Estimated by a model fitted to DFT

{"compound": "3C-SiC", "space_group": "F-43m", "system": "As on Si's site next to Pd on C's site", "method": "ML-predicted HSE06", "remark": "shallow levels aren't counted", "trap level Et − Ev (+2/+1) [eV]": 0.53}
{"compound": "w-aluminium nitride", "system": "complex of phosphorus at the nitrogen position and an interstitial chromium atom", "method": "surrogate HSE06", "remark": "shallow levels aren't counted", "trap level Et − Ev (+2/+1) [eV]": 2.15}